* K₂NaGaAs₂ (potassium sodium gallium arsenide) (space group Ibam): ML-r²SCAN+rVV10 E(VB) − E(VB−1) 0.046 eV
* C₈H₁₄N₂O₉ (space group P2₁): ML-r²SCAN+rVV10 E(VB) − E(VB−1) 0.000 eV
* EuYHf2Tc2F22 (space group P1): ML-DFT-r2SCAN E(VB) − E(VB−1) 0.012 eV
* Rb₃Ca₃MgCl₁₁ (rubidium calcium magnesium chloride) (space group P4₂/mmc): ML-r²SCAN+rVV10 E(VB) − E(VB−1) 0.001 eV
* Zn₂MgO₃ (zinc magnesium oxide) (space group Imm2): ML-DFT-r2SCAN E(VB) − E(VB−1) 0.026 eV
* LiMgBO3 (space group P-1): ML-DFT-r2SCAN E(VB) − E(VB−1) 0.079 eV
* Cs2NaInBi2 (space group Ibam): ML-r²SCAN+rVV10 E(VB) − E(VB−1) 0.023 eV
* P₁₃H₁₃AgN₂O₂Pu (space group P1̄): ML-r²SCAN+rVV10 E(VB) − E(VB−1) 0.022 eV
* AlLaGeO₄ (space group I4̄): ML-DFT-r2SCAN E(VB) − E(VB−1) 1.201 eV
* HgC₄O₂H₄Cl₂ (space group Imma): ML-r²SCAN+rVV10 E(VB) − E(VB−1) 0.023 eV
* Bi₂CdSe₄ (bismuth cadmium selenide) (space group R3̄m): ML-r²SCAN+rVV10 E(VB) − E(VB−1) 0.531 eV
* CuRa₄AsS₃ (space group P3̄m1): ML-DFT-r2SCAN E(VB) − E(VB−1) 0.005 eV
* Na3Ba2SbO6 (space group C2/m): ML-DFT-r2SCAN E(VB) − E(VB−1) 0.019 eV
* RaAsF₁₀Al (space group Pnma): ML-DFT-r2SCAN E(VB) − E(VB−1) 0.001 eV
* CsAlTiO₄ (cesium aluminum titanium oxide) (space group Imm2): ML-DFT-r2SCAN E(VB) − E(VB−1) 0.008 eV
* CoAlSe3 (space group Pnma): ML-DFT-r2SCAN E(VB) − E(VB−1) 0.002 eV
* Cs₂TeOF₄ (space group Cmcm): ML-r²SCAN+rVV10 E(VB) − E(VB−1) 0.000 eV
* HfLi₂Rb₂Te₂S₂ (space group P2₁/c): ML-r²SCAN+rVV10 E(VB) − E(VB−1) 0.184 eV
* B₁₃H₁₆N₄Te₂ (space group P1̄): ML-r²SCAN+rVV10 E(VB) − E(VB−1) 0.376 eV
* CsScO₂ (cesium scandium oxide) (space group P6₃/mmc): ML-DFT-r2SCAN E(VB) − E(VB−1) 0.000 eV
* P₁₈H₂₀Pd₃O (space group C2/c): ML-r²SCAN+rVV10 E(VB) − E(VB−1) 0.017 eV
* Re₂In₂Sb₂O₁₃ (space group Pm): ML-r²SCAN+rVV10 E(VB) − E(VB−1) 0.109 eV
* AgPS₃ (space group P4₂/mnm): ML-r²SCAN+rVV10 E(VB) − E(VB−1) 0.002 eV
* BaSr2MgC2O8 (space group P-3m1): ML-DFT-r2SCAN E(VB) − E(VB−1) 0.010 eV
* Rb₂LiCaCl₅ (rubidium lithium calcium chloride) (space group Cmc2₁): ML-r²SCAN+rVV10 E(VB) − E(VB−1) 0.001 eV
* Mg₂CdSb₂ (magnesium cadmium antimonide) (space group P3m1): ML-DFT-r2SCAN E(VB) − E(VB−1) 0.019 eV
* ordered BaTe₀.₇₅S₀.₂₅ (space group Cmmm): ML-r²SCAN+rVV10 E(VB) − E(VB−1) 0.002 eV
* C₁₈H₂₀N₆O₆ (space group P1̄): ML-r²SCAN+rVV10 E(VB) − E(VB−1) 0.053 eV
* Ga₂O₅Sb (space group P1̄): ML-DFT-r2SCAN E(VB) − E(VB−1) 0.652 eV
* BiRb₃As₆Se₁₂ (space group Fmmm): ML-r²SCAN+rVV10 E(VB) − E(VB−1) 0.031 eV
* BaSr₈Mo₃O₁₈ (barium strontium molybdenum oxide) (space group P1): ML-DFT-r2SCAN E(VB) − E(VB−1) 0.002 eV
* BaCa(CO3)2 (space group Pmc21): ML-DFT-r2SCAN E(VB) − E(VB−1) 0.015 eV